Surrogate-model predictions

Q: What does surrogate HSE06 give for Be replacing a Hf atom paired with a Ta atom occupying a Hf site in o-HfO2 [Pca21]?
A: The binding energy (positive if they attract) (Be_Hf(+1) + Ta_Hf(+1) → Be_Hf–Ta_Hf(+2)) is 0.32 eV.

Q: What does estimated HSE06 give for a nearest-neighbor pair of substitutional S on the O sublattice and Ga replacing a Sc atom in bixbyite Sc2O3?
A: The binding energy with the Fermi level at the conduction band's bottom is 0.91 eV.

Q: What does ML-estimated HSE06 give for F substituting for O paired with La on the Sn sublattice at nearest-neighbour distance in rutile SnO2 [P42/mnm]?
A: The binding energy of the neutral pair is 3.02 eV.

Task: estimate the estimated HSE06 result for a Ni_Ge substitution paired with interstitial N in quartz-type GeO2.
Answer: energy released by the reaction Ni_Ge(-2) + N_i(-1) → Ni_Ge–N_i(-3) -0.66 eV

Q: What does ML-HSE06 give for the Sb_Si-Sc_Ge pair in zinc-blende SiGe (an ordered alloy)?
A: The binding energy (positive if they attract) (between neutral defects) is 1.73 eV.

Task: estimate the ML-HSE06 result for tin at an aluminum site paired with a V_As vacancy in B3 AlAs.
Answer: energy gain upon Sn_Al(+1) + v_As(+1) → Sn_Al–v_As(+2) 0.59 eV

Q: What does ML-predicted HSE give for F on O's site next to interstitial vanadium (V, which isn't a vacancy) in alpha-Al2O3 [R-3c]?
A: The binding energy Eb for neutral defects (positive = bound) is 2.12 eV.

Task: estimate the ML-predicted HSE06 result for the nearest-neighbour pair of a single P atom replacing Zn and H at an interstitial site in wurtzite ZnO.
Answer: binding energy when E_F lies at the valence band's top -1.08 eV

Q: What does ML-HSE06 give for Si on the Al site paired with a Fe interstitial in wurtzite AlN [P63mc]?
A: The fixed-charge binding energy for Si_Al(+1) + Fe_i(+2) → Si_Al–Fe_i(+3) is -1.21 eV.

Q: What does ML-estimated HSE06 give for substitutional P on the O site and the Ti-on-Ga substitution on neighbouring sites in β-Ga2O3 [C2/m]?
A: The binding energy (Fermi level at mid-gap) is -0.36 eV.

Task: estimate the ML-estimated HSE06 result for a complex of a P_Si substitution and a Cu atom at an interstitial site in α-quartz SiO2.
Answer: defect-pair binding energy for P_Si(-1) + Cu_i(-1) → P_Si–Cu_i(-2) 0.47 eV

Task: estimate the ML-HSE06 result for interstitial Be with Mo on the In sublattice as its nearest neighbour in bixbyite In2O3.
Answer: binding energy with the Fermi level at mid-gap -1.74 eV

Q: What does ML-HSE06 give for In on Y's site next to Si on Y's site in cubic Y2O3 [Ia-3]?
A: The binding energy of the pair in charge state +2 is 0.4 eV.

Task: estimate the ML-HSE06 result for In in place of one Mg atom paired with a H atom at an interstitial site in rock-salt MgO.
Answer: binding energy (positive if they attract) (In_Mg(+1) + H_i(+1) → In_Mg–H_i(+2)) -0.49 eV

Task: estimate the ML-HSE06 result for gallium in place of one zirconium atom beside cadmium in place of one zirconium atom in HfZrO4 [Pc] (an ordered alloy).
Answer: binding energy, neutral complex from neutral partners 0.8 eV

Q: What does surrogate HSE06 give for the Cl_i defect next to the Ta-on-Si substitution in HfSiO4 [I41/amd]?
A: The complex binding energy, Ta_Si(+1) + Cl_i(+2) → Ta_Si–Cl_i(+3) is -0.32 eV.